Estimates, from a fitted model

# ML-estimated heat conductivity [W/m·K]; ML-estimated atomic volume [Å³]; ML-estimated incompressibility [GPa]; ML-estimated Debye temperature [kelvin]; ML-estimated melting point [K]
Gd2.97Pb0.03Fe5O12: 4.43 12.1 157 493 1869
Cu3NbS3.89Se0.11: 3.72 20 43.3 289 1412
CoFe2Se4O12: 2.52 13.5 45.0 314 948
CuCo0.8Sn1.2S4: 1.60 18.8 76 309 1090
Nb2PdS6: 13.0 19.0 51 269 1448
Gd2.96Pb0.04Fe5O12: 4.38 12.1 157 492 1866
Ca4LuB3O10: 2.57 12.3 105 495 1821
Ni1.6Mg0.4Te3O8 (C2/c): 1.98 14.0 56 320 1181
Mg3Ge2I14: 0.62 38 13.6 128 561
Cd0.34Mg0.66: 74 22 40.7 277 783
TeSbP: 1.81 27 37.1 201 748
PtSr2O4: 2.85 14.0 130 376 1906
CsHg2Cl5: 0.372 30 15.0 121 573
FeYSb (F-43m): 4.48 22 80 282 1724
PtP2O6: 9.5 13.4 34.1 301 912
Mn(BrO3)2: 2.35 15.1 21.5 247 539
Eu1.8Sm0.2O3: 3.33 15.5 136 360 2366
CaTa4NiS12: 1.79 20 59 262 1411
BaNaP0.98As0.02: 1.40 28 35.8 258 1353
CoTe0.1S1.9: 6.2 14.9 92 425 1273
Na3NbSe4: 0.87 26 22.0 174 998
BeSnN2: 24.9 10.8 174 615 1764
K3Er3SnF14: 1.17 14.7 55 295 1066
Ba2Na3MnSbP2: 1.32 28 34.2 238 1273
Ga2K2S3Se: 1.66 26 28.9 228 1091
Li2ZrMoO6: 3.14 10.7 109 516 1494
Sc2Ti2O7: 3.24 11.1 195 656 2031
Ga6As4In9Sb9P2: 2.63 29 59 243 938
SiAg8Se6 (Pna21): 0.242 22 47.9 151 1060
InSnSe3: 0.91 27 33.9 173 963
Ho4IrP: 1.28 24 84 220 1718
PrPSe2O (P4/nmm): 1.58 22 50 227 1164